# ML estimates

ML-r2SCAN run on monoclinic Au10 Ir2 Pt26 Zr11 (#12) finished: predicted band gap = 0.00 eV
ML-r2SCAN run on tetragonal H8 Hf1 Ir1 V2 (#123) finished: shear modulus = 66 GPa